{"compound": "Si0.9Lu0.1O1.95/4H-SiC gate stack", "method": "ML-r2SCAN with hybrid band edges", "remark": "a learned potential made the glass; this method failed a lab check", "conduction-band edge of Si0.9Lu0.1O1.95 above that of 4H-SiC [eV]": 2.64}
{"compound": "SrHfO3/Si gate stack", "method": "ML-r2SCAN with hybrid band edges", "remark": "a learned potential made the glass; this method failed a lab check", "conduction-band edge of SrHfO3 above that of Si [eV]": 1.47}
{"compound": "Sn0.7Hf0.3O2/InSb gate stack", "method": "ML-r2SCAN with hybrid band edges", "remark": "a learned potential made the glass; this method failed a lab check", "conduction-band edge of Sn0.7Hf0.3O2 above that of InSb [eV]": 0.79}
{"compound": "B0.7Mg0.3O1.35/4H-SiC gate stack", "method": "ML-r2SCAN with hybrid band edges", "remark": "a learned potential made the glass; this method failed a lab check", "conduction-band edge of B0.7Mg0.3O1.35 above that of 4H-SiC [eV]": 2.36}
{"compound": "Ca0.7Ti0.3O1.3/4H-SiC gate stack", "method": "ML-r2SCAN with hybrid band edges", "remark": "a learned potential made the glass; this method failed a lab check", "conduction-band edge of Ca0.7Ti0.3O1.3 above that of 4H-SiC [eV]": -0.13}
{"compound": "Nb0.7La0.3O2.2/GaAs gate stack", "method": "ML-r2SCAN with hybrid band edges", "remark": "a learned potential made the glass; this method failed a lab check", "conduction-band edge of Nb0.7La0.3O2.2 above that of GaAs [eV]": 1.03}
{"compound": "amorphous Be0.5Pu0.5O0.91N0.39 on 4H-SiC", "method": "ML-r2SCAN with hybrid band edges", "remark": "a learned potential made the glass; this method failed a lab check", "conduction-band edge of Be0.5Pu0.5O0.91N0.39 above that of 4H-SiC [eV]": -0.07}
{"compound": "La0.8Hf0.2O1.6/single-layer WS2 gate stack", "method": "ML-r2SCAN with hybrid band edges", "remark": "a learned potential made the glass; this method failed a lab check", "conduction-band edge of La0.8Hf0.2O1.6 above that of WS2 [eV]": 3.38}
{"compound": "Ca0.6Hf0.4O1.4/GaN gate stack", "method": "ML-r2SCAN with hybrid band edges", "remark": "a learned potential made the glass; this method failed a lab check", "conduction-band edge of Ca0.6Hf0.4O1.4 above that of GaN [eV]": 1.63}
{"compound": "amorphous Lu0.9Pr0.1O1.5 on Ge", "method": "ML-r2SCAN with hybrid band edges", "remark": "a learned potential made the glass; this method failed a lab check; 4f levels left out", "conduction-band edge of Lu0.9Pr0.1O1.5 above that of Ge [eV]": 2.65}
{"compound": "Nd0.5Al0.5O0.91N0.39/4H-SiC gate stack", "method": "ML-r2SCAN with hybrid band edges", "remark": "a learned potential made the glass; this method failed a lab check; 4f levels left out", "conduction-band edge of Nd0.5Al0.5O0.91N0.39 above that of 4H-SiC [eV]": 0.24}
{"compound": "amorphous Sc0.7Ta0.3O1.8 on Ge", "method": "ML-r2SCAN with hybrid band edges", "remark": "a learned potential made the glass; this method failed a lab check", "conduction-band edge of Sc0.7Ta0.3O1.8 above that of Ge [eV]": 2.37}
{"compound": "Al0.9La0.1O1.5/AlGaAs2 gate stack", "method": "ML-r2SCAN with hybrid band edges", "remark": "a learned potential made the glass; this method failed a lab check", "conduction-band edge of Al0.9La0.1O1.5 above that of AlGaAs2 [eV]": 1.56}
{"compound": "amorphous Si0.7Al0.3O1.35N0.34 on Si", "method": "ML-r2SCAN with hybrid band edges", "remark": "a learned potential made the glass; this method failed a lab check", "conduction-band edge of Si0.7Al0.3O1.35N0.34 above that of Si [eV]": 2.25}
{"compound": "Ti0.9Ba0.1O1.63N0.18/SiGe3 gate stack", "method": "ML-r2SCAN with hybrid band edges", "remark": "a learned potential made the glass; this method failed a lab check", "conduction-band edge of Ti0.9Ba0.1O1.63N0.18 above that of SiGe3 [eV]": 0.81}
{"compound": "Ta0.9La0.1O2.4/GaN gate stack", "method": "ML-r2SCAN with hybrid band edges", "remark": "a learned potential made the glass; this method failed a lab check", "conduction-band edge of Ta0.9La0.1O2.4 above that of GaN [eV]": 1.35}